TiRu2O7 [P21/c] / ML-r2SCAN+rVV10 / largest site-resolved magnetic moment: 1.12 Bohr magnetons
MgGa2Se2S2 [R-3m] / ML-r2SCAN with spin–orbit coupling / r²SCAN energy gap with spin-orbit interaction: 1.92 eV
Cu4AgAu3 [I4/mmm] / ML-r²SCAN / μ0M: 0.035 T
BaLa12Ag6 [Im-3] / ML-r²SCAN / bulk/shear modulus ratio: 2.59
CuSbP2Te6 [R-3] / ML-r2SCAN+rVV10 shifted to the HSE06 gap / refractive index along the c axis at 589 nm: 4.37
Eu2GeS4 [P21/m] / ML-r²SCAN / minimal lattice thermal conductivity (k_min): 0.500 W/m·K
Cr4ZnAlC2 [P-6m2] / ML-r²SCAN / transport spin polarization: 1 %
ZnV2Te2O10 [P-1] / ML-r²SCAN / energy by which FM order is favored over the best competing order: -2 meV per magnetic atom
Sr3TiOsO7 [I4mm] / ML-r2SCAN+U / Young's modulus (Y): 216 GPa
VWMoCr [F-43m] / ML-r²SCAN / L* value: 80.9
Pd4SnSr3 [Pm] / ML-r²SCAN / stiffness coefficient c66: 23.0 GPa
Cs4SnS4 [P-43n] / ML-r2SCAN+rVV10 shifted to the HSE06 gap / direct-transition absorption onset at α = 10 × 10⁴ cm⁻¹: 4.20 eV
WC-type ZrTe(11-20)/orthorhombic Ag2SiO3(011) interface / ML-r2SCAN+rVV10 with HSE06 band edges (remark: this method failed a lab check) / Schottky barrier Φp: 1.88 eV
HfPTe [Pnma] / ML-r²SCAN / 550 nm reflectance: 39.9 %
Ba2Zn6Ga3 [P-62m] / ML-r²SCAN / N(EF): 0.470 per eV per atom
SrAgScSe3 [P21/m] / ML-r²SCAN / bulk modulus: 50 GPa